Rough figures, taken from calculations and perturbed at random.

In the approximate r²SCAN with HSE06 band edges description of Y2In/zinc selenide (001) (remark: this method failed its lab check), the barrier height Φ_Bp is about 2.1 eV.
Modelling a film of cubic scandium trialuminide (110) on monoclinic protactinium oxytribromide (001) (remark: this method failed a lab check: a barrier's change between two metals on one substrate) with approximate r²SCAN+rVV10 with HSE06 band edges, one finds that the barrier height Φ_Bp is 2.09 eV.
Estimated barrier height Φ_Bp for NbIr/Ga2AsP(110) (remark: this method failed its lab check) (approximate r²SCAN with HSE06 band edges): about 0.79 eV.
Evaluating the barrier height Φ_Bp for ErPt2/gallium arsenide (110) (remark: this method failed its lab check; 4f levels left out) with approximate r²SCAN with HSE06 band edges gives about 0.86 eV.
Our approximate r²SCAN+rVV10 with HSE06 band edges estimate of the barrier height Φ_Bp for a film of orthorhombic LaRh(001) on orthorhombic gadolinium orthogallate (001) (remark: this method failed a lab check: a barrier's change between two metals on one substrate; 4f levels left out) is 3.52 eV.
At the approximate r²SCAN+rVV10 with HSE06 band edges level, the barrier height Φ_Bp for a film of cubic NdMg2(111) on orthorhombic gadolinium aluminate (110) (remark: this method failed a lab check: a barrier's change between two metals on one substrate; 4f levels left out) is about 4.49 eV.
Estimated barrier height Φ_Bp for monolayer MoSSe (S side down) on Pt(100) (remark: this method failed a lab check: a barrier's change between two contacts, against spectra) (approximate r²SCAN+rVV10 with HSE06 band edges): about 1.45 eV.
Next is Ni4B3/silicon(001) (remark: this method failed its lab check), where approximate r²SCAN with HSE06 band edges puts the barrier height Φ_Bp at 0.37 eV.
With the approximate r²SCAN+rVV10 with HSE06 band edges functional, the barrier height Φ_Bp for Fd-3m ZrW2(111) on Pnnm FeAs2(001) (remark: this method failed a lab check: a barrier's change between two metals on one substrate) works out to 0.56 eV.
The approximate r²SCAN with HSE06 band edges data give the barrier height Φ_Bp for niobium-tin/O-terminated diamond(111) (remark: this method failed its lab check) as about 1.1 eV.
